Note: every value here is a machine-learned estimate of the named method's result; none was calculated or measured. Some random noise has been added.

We consider the nearest-neighbour pair of the Ru_i defect and interstitial B in Si (Fd-3m), for which the ML-predicted HSE06 binding energy (neutral pair relative to its separate neutral parts, positive if bound) is about 1.9 eV.
For the interstitial binding energy (relative to the existing neutral cluster and a distant neutral interstitial, positive if bound) of the B2V cluster in Si (Fd-3m) after capturing an extra C atom between lattice sites, ML-predicted HSE06 yields 4.4 eV.
Method: ML-predicted HSE06; property: pair binding energy; structure: the 1NN complex of interstitial Ta with Ca substituting for Ge in germanium (remark: all defects neutral); value: 2.31 eV.
We report the ML-predicted HSE06 binding energy (cost of moving the two defects far apart, all species neutral) for substitutional Ni with the Br_Ge substitutional defect as its nearest neighbour in germanium as 1.7 eV.
Question: For a monovacancy with one Al and one Sb substituted in its first shell in Ge, what is the full dissociation energy (cost of separating the cluster into a vacancy and individual dopants, all neutral) in ML-predicted HSE06? Answer: 2.2 eV.
Modelling the Ta interstitial with the Li_i defect as its nearest neighbour in SiGe, ordered as zinc blende (the real alloy is random) (remark: all defects neutral) with ML-predicted HSE06, one finds that the defect-pair binding energy is 0.7 eV.
Evaluating the defect-defect binding energy for the Al_Si substitutional defect adjacent to N occupying one Si site in SiGe, ordered as zinc blende (the real alloy is random) (remark: all defects neutral) with ML-predicted HSE06 gives about 1.5 eV.
Modelling a monovacancy with three Al and one S substituted in its first shell in Ge (Fd-3m) with ML-predicted HSE06, one finds that the total binding energy (energy released on assembling the neutral cluster from isolated neutral defects) is 3.8 eV.
With ML-predicted HSE06, the defect-pair binding energy for the Pt_Si substitutional defect directly beside an extra S atom between lattice sites in silicon (remark: all defects neutral) is 1.14 eV.
Based on ML-predicted HSE06, the pairwise binding energy for the nearest-neighbour configuration of interstitial Zn and a single Nb interstitial in Si (Fd-3m) (remark: all defects neutral) is estimated at 1.0 eV.
